compound	space group	case	method	result
Al2 As4 Ge1 Zn1	I-4, No. 82	-	ML-HSE06 hybrid DFT	predicted band-gap energy 1.53 eV
TiTe3Zn2	Cmmm	neutral Zn vacancy, Zn-rich	ML-r2SCAN meta-GGA	defect formation enthalpy ΔHf 0.67 eV